Output of a DFT surrogate for materials that may not exist

Ra₂AlNbO₆ [Fm3̄m], V(Ra) migration, ion charge: 2, path: the easiest
functional: ML-HSE06 on a learned potential's paths
migration barrier: 4.29 eV

Rb₂Sr₃Np₄Sc₃BiO₂₄ [P1̄]
functional: ML-r2SCAN
electronic permittivity: 4.72

Ba₂TiSiP₄ (100) [Cmc2₁]
functional: ML-r2SCAN
surface energy: 0.59 J/m²

K₂PbMo₃O₁₂ (110) [C2/c]
functional: ML-r2SCAN
ionization potential: 7.29 eV

Cu₂HfTe₂Se [C2/m], substitutional F on the Te site (FTe)
functional: ML-r²SCAN with HSE06 band edges
remark: further charges may be stable
transition level above valence band (+1/0): 0.82 eV

Mg3Se2S [Cc], Al on Mg's site
functional: ML-DD-RSH-CAM
remark: further charges may be stable
transition level above valence band (+1/0): 4.43 eV

monolayer SnO on a Mo(111) electrode
functional: ML-r²SCAN+rVV10
unrelaxed work of separation: 1.83 J/m²

Zr₂ZnCuO₅ [P2₁/c]
functional: ML-r2SCAN
hole mass: 3.06 m_e

RbZn2(BO3)Cl2 [R32], (01-12) surface
functional: ML-r2SCAN
ionization potential: 6.56 eV

monoclinic In₂Ge₂O₇(010)/cubic PrN(100) heterojunction
functional: ML-r²SCAN+rVV10 with HSE06 band edges
remark: 4f levels left out
valence offset (film less substrate): -3.26 eV

SrGeO₃/LaAlO₃ heterojunction, coherently strained to (001)-oriented KNbO₃
functional: an ML model of a dielectric-dependent hybrid with spin–orbit coupling
remark: this method failed a lab check
electron barrier from the first layer into the second: 3.17 eV

YCu₂Ga₂ (110) [P4/nmm]
functional: ML-r2SCAN
work function: 4.03 eV